Surrogate-model predictions for possibly hypothetical materials (not simulated directly):

1. La$_{2}$HfN$_{2}$S$_{2}$ [I4$_{1}$/acd]: ML-r2SCAN meta-GGA electronic permittivity by r2SCAN 7.66
2. MgAlGeN3 [Cc], Al and Mg on each other's sites, charge: 0: ML-r2SCAN meta-GGA energy to exchange two nearby atoms 0.77 eV
3. Ru$_{2}$IrAu$_{3}$ [P4mm]: ML-r2SCAN meta-GGA estimated band gap 0.00 eV
4. Cd3(PO4)2 [P21/c], (001) surface, from the bulk band edges: ML-r2SCAN+U ionization potential 7.03 eV
5. scandium(III) oxide (Sc$_{2}$O$_{3}$) [Ia-3], substitutional Cr impurity at the Sc site: ML-r2SCAN with HSE06 band edges (remark: further charges may be stable) transition level above valence band (0/-1) 4.85 eV
6. Ba$_{2}$Ac$_{2}$AlBS$_{8}$ [P-1]: ML-r2SCAN+rVV10 formation energy -2.00 eV/atom
7. Ag$_{6}$RaO$_{4}$ [P4$_{2}$/nmc]: ML-HSE06 hybrid DFT estimated band gap 1.93 eV
8. Ca$_{3}$HfSc$_{2}$In$_{2}$Ga [Pnma]: ML-r2SCAN meta-GGA formation energy -0.39 eV/atom
9. Gd$_{2}$CdTiO$_{6}$ [P2$_{1}$/c]: ML-r2SCAN meta-GGA electron effective mass 3.2 m_e
10. Ti$_{2}$Cu$_{3}$/GaN (0001) metal-semiconductor junction: ML-r2SCAN with HSE06 band edges (remark: this method failed a lab check) electron barrier 0.61 eV
11. P-3m1 HfTe2(0001) on Fm-3m HfN(100): ML-r2SCAN+rVV10 (remark: this method failed a lab check) work of separation 1.25 J/m²
12. Cs$_{2}$PCl$_{7}$ [Fm-3m]: ML-HSE06 hybrid DFT estimated band gap 2.05 eV
13. NaGdCd$_{7}$Pb$_{7}$Se$_{8}$S$_{8}$ [Cm]: ML-r2SCAN+rVV10 shear modulus 19.1 GPa
14. MgAlAsTe [R3m]: ML-r2SCAN+rVV10 (remark: without LO-TO splitting) highest zone-center phonon 361 cm-1
15. Ta-Si-Y-Mg-O-N glass (cation ratio Ta:Si:Y:Mg = 45:36:14:5, N/(N+O) = 0.2): ML-r2SCAN meta-GGA (remark: a learned potential made the glass) estimated gap with tail states 2.93 eV
16. 2L-YSe: ML-r2SCAN+rVV10 (remark: this method failed a lab check) work of separation 0.377 J/m²
17. YMn4Zn8 [No. 139]: ML-r2SCAN meta-GGA plasma frequency 2.76 eV
18. MgTa2N4 [C2/m]: ML-r2SCAN meta-GGA formation energy -1.23 eV/atom
19. YOF [P21/c], interstitial H, in the growth that favours it most: ML-r2SCAN with HSE06 band edges (remark: further charges may be stable) formation energy with Fermi level in mid gap 1.52 eV
20. Mg$_{8}$YPt$_{3}$ [R-3m]: ML-r2SCAN+rVV10 bulk modulus 72 GPa
21. Ba$_{2}$ZnBiP [P2$_{1}$/m], P vacancy, at the defect's most favorable μ limit: ML-r2SCAN+rVV10 with HSE06 band edges (remark: further charges may be stable) formation energy with Fermi level in mid gap 0.87 eV
22. CsSc$_{3}$Os$_{2}$Zn [I4/mmm], (001) face: ML-r2SCAN meta-GGA work function 1.79 eV
23. Sr$_{2}$LaSbO$_{6}$ [P2$_{1}$/c]: ML-r2SCAN meta-GGA static dielectric constant 18.9
24. AgPdP$_{2}$O$_{7}$ [C2], substitutional Ni impurity at the Ag site: ML-DD-RSH-CAM (remark: further charges may be stable) transition level above valence band (0/-1) 3.01 eV
25. Ti2Ag2B [R-3m]: ML-r2SCAN meta-GGA estimated band gap 0.00 eV
26. Ge–As–Te–S glass (5 at.% Ge, 38 at.% As, 50 at.% Te and 7 at.% S): an ML model of a learned potential density 5.10 g/cm³
27. amorphous SiO$_{2}$/HfO$_{2}$ with a dipole layer of Be oxide (3.6×10¹⁴ cations/cm²): ML-r2SCAN meta-GGA (remark: a learned potential made the glass; this method failed a lab check; the HfO2 is largely crystalline) threshold shift 0.054 V
28. Rh$_{2}$P/Si (001) metal-semiconductor junction: ML-r2SCAN with HSE06 band edges (remark: this method failed a lab check) electron barrier 0.49 eV
29. Ga$_{4}$GeSb$_{2}$Te [I-42m], substitutional Fe impurity at the Ga site: ML-r2SCAN+rVV10 with HSE06 band edges (remark: further charges may be stable) transition level above valence band (0/-1) 0.32 eV
30. Zr2Pt2InSb [I-42d]: ML-r2SCAN meta-GGA formation energy -1.11 eV/atom
31. CaWO4 [P21/c]: ML-r2SCAN meta-GGA electronic permittivity 4.44
32. Bi (0001) bonded to bixbyite-type Sc$_{2}$O$_{3}$ (110): ML-r2SCAN+rVV10 with HSE06 band edges electron barrier 2.93 eV